Properties predicted by machine learning for possibly hypothetical materials (not simulated directly)

[ML-DFT-r2SCAN] SiO₂/HfO₂ (amorphous, oxide dipole layer with Y/Hg = 75/25) (remark: a learned potential made the glass; this method failed a lab check; the HfO2 is largely crystalline): ΔV_T = -0.673 V
[ML-DFT-r2SCAN] K₃Na₃Cr₃SiO₁₃ (space group P1̄) (remark: without LO-TO splitting): highest-frequency Γ mode without LO–TO splitting = 1011 cm^-1
[ML-HSE06 + spin-orbit coupling] Al0.375Ga0.625As/Al0.4375Ga0.5625Sb0.9375P0.0625 on GaAs0.875P0.125(110) (remark: this method failed a lab check): valence band step from Al₀.₄₃₇₅Ga₀.₅₆₂₅Sb₀.₉₃₇₅P₀.₀₆₂₅ to Al₀.₃₇₅Ga₀.₆₂₅As = -1.13 eV
[ML-HSE06 + spin-orbit coupling] junction between AlAsSb (25% Sb) and InAlAs (31.25% In), (001) orientation, at the in-plane lattice constant of GaSb (remark: this method failed a lab check): conduction band step from AlAs₀.₇₅Sb₀.₂₅ to In₀.₃₁₂₅Al₀.₆₈₇₅As = 0.00 eV
[ML-DFT-r2SCAN] Hf₃Si₂ (space group P4/mbm), pair of Hf_Si and Si_Hf antisite defects, charge: 0: formation energy of a close antisite pair = 5.25 eV
[ML-DD-r2SCANH with spin-orbit coupling] Rb₂₁H₁₅Se₂S (space group Pnma): predicted E_g = 4.82 eV
[ML-r2SCAN+U] triclinic perovskite bismuth nickelate: heat of formation = -1.17 eV per atom
[ML-r2SCAN+rVV10] Pb₅Sb₄(001) surface (space group C2/m): surface energy γ = 0.39 J m-2
[ML-DFT-r2SCAN] BaNi4As3 (space group P4/mmm): modulus of rigidity = 29.4 GPa
[ML-DFT-r2SCAN] PtAgSn₂(112) surface (space group I4/mmm): surface energy γ = 0.58 J m-2
[ML-r2SCAN with HSE06 band edges] CaHfSi₃O₉ (space group P6̄c2), Ag_Si defect (remark: further charges may be stable): acceptor ionization energy (0/−) = 2.28 eV
[ML-DFT-HSE06] TaMn3CrSe12 (space group C2): predicted E_g = 0.00 eV